# Machine-learning estimates for possibly hypothetical materials (not first-principles results)

| formula | symmetry | system | functional | remark | defect formation energy with EF halfway between the VBM and CBM [eV] |
|---|---|---|---|---|---|
| rhombohedral HgGa4As4Se | R3m | Fe incorporated on the Hg sublattice (Fe_Hg), in the growth limit that most favours this defect | ML-r²SCAN+rVV10 with HSE06 band edges | further charges may be stable | 0.68 |
| triclinic Bi4V2O11 | P-1 | Mo incorporated on the vanadium sublattice (Mo_V), in the growth limit that most favours this defect | ML-r²SCAN with HSE06 band edges | further charges may be stable | -0.46 |